ML-r²SCAN+D3 predicts that amorphous As12Ga12Sb18Se58 (remark: a learned potential made the glass) has a per-atom formation energy of -0.27 eV atom⁻¹.
ML-r²SCAN+rVV10 with HSE06 band edges gives LaPd3(110) (Pm-3m) on Sr2GeSe4(100) (Ama2) (remark: this method failed a lab check) an n-type Schottky barrier of 0.64 eV.
ML-r²SCAN+rVV10 predicts that amorphous Ge36As4Se60 (remark: a learned potential made the glass) has a density (d) of 4.38 g/cm³.
ML-r2SCAN meta-GGA gives Pt8In2As (P4/mmm) a B0 of 210 GPa.
ML-r2SCAN meta-GGA gives Ba5Zn9Ag6Sn6Ir4 (P1) a resistivity ρ at 300 K of 75 micro-ohm cm.
ML-r2SCAN meta-GGA gives YRu2Zn2C (P4/mmm) an estimated band-gap energy of 0.00 eV.
an ML model of a dielectric-dependent hybrid + SOC predicts that LaAl0.5Sc0.5O3/CaZrO3 on SrTiO3(001) (remark: this method failed a lab check) has a VBO (first layer − the second layer) of 0.39 eV.
ML-r²SCAN+rVV10 gives amorphous YAlOxNy (Y:Al = 93:7, O:N = 82:18) (remark: a learned potential made the glass) an E of 109 GPa.
ML-r²SCAN+rVV10 gives K3ZnBr5 (C2/c) a modulus of rigidity (G) of 7.1 GPa.
ML-r²SCAN with HSE06 band edges gives P on the Si site (P_Si) in Sr2SnSiAs4 (Pmc21) (remark: further charges may be stable) a (+1/0) charge transition level above the VBM of 0.67 eV.
ML-r²SCANh gives KSrB3O6 (C2221) a static k value of 5.92.
ML-r2SCAN meta-GGA gives amorphous Si53H27N20 at 2.117 g/cm³ (remark: a learned potential made the glass) a dielectric constant κ (static) of 9.9.